| Crystal | Symmetry | Method | Lowest plasmon [eV] |
|---|---|---|---|
| Cu23Sn6 | Fm-3m | ML-r2SCAN | 14.5 |
| Mg2HfNb9 | P4/mmm | ML-r2SCAN | 17.2 |
| Ni2TiSnC | P4/mmm | ML-r2SCAN | 16.2 |
| RhInSn2 | Cmcm | ML-r2SCAN | 14.4 |
| Ti2CoIr2PtAl2 | P-4m2 | ML-r2SCAN | 18.2 |
| ScAgSn | P-6m2 | ML-r2SCAN | 12.8 |
| TiVCoHg | P4/nmm | ML-r2SCAN | 12.2 |
| Ba6Al5N | R-3c | ML-r2SCAN | 9.5 |
| V6IrAl | Pm-3 | ML-r2SCAN | 19.7 |
| YCo2Al10 | Cmcm | ML-r2SCAN | 16.8 |
| BiYAsS | R3m | ML-r2SCAN+rVV10 | 11.5 |
| ordered Sc2MgGa0.5Al0.5 | R-3m | ML-r2SCAN | 13.2 |
| BaZn2Ag2Sn2Mo | R-3m | ML-r2SCAN | 11.5 |
| LuScGaNiSn3 | Amm2 | ML-r2SCAN | 14.4 |
| Sc2Sb2P2Pt12Rh | P-62m | ML-r2SCAN | 16.7 |
| Ag15Cu4 | I-43d | ML-r2SCAN | 7.5 |
| Pd2RhAl | P4/mmm | ML-r2SCAN | 17.8 |
| Al2Pt2Ga | P42/mnm | ML-r2SCAN | 18.0 |
| MoNi2Rh2 | C2/m | ML-r2SCAN | 10.4 |
| ordered Cr2In0.5Ga0.5Mo | Pmmm | ML-r2SCAN | 17.3 |
| MgCaRh | Pnma | ML-r2SCAN | 8.5 |
| Ni3V5 | C2/c | ML-r2SCAN | 13.5 |
| Ac2Al3B3Ir6Pd4 | I-4m2 | ML-r2SCAN | 15.6 |
| Ca3Mn3NbPdAu3 | F-43m | ML-r2SCAN | 11.4 |
| Hf4Mn9V2Si8Ge4 | P4/nmm | ML-r2SCAN | 19.7 |
| Sc2ZrPd4Ti4 | Immm | ML-r2SCAN | 11.4 |
| V3Pd4Ge | Pmmm | ML-r2SCAN | 12.8 |
| RhBi | Pm-3m | ML-r2SCAN | 15.4 |
| Ta3Si5 | P2/m | ML-r2SCAN | 21.1 |
| CaZrNi2Si2 | P-3m1 | ML-r2SCAN | 15.8 |
| TbY6Zn7Pd | P63/mmc | ML-r2SCAN | 12.8 |
| La6Mg2Al3Ni4Ru9 | Pmm2 | ML-r2SCAN | 12.7 |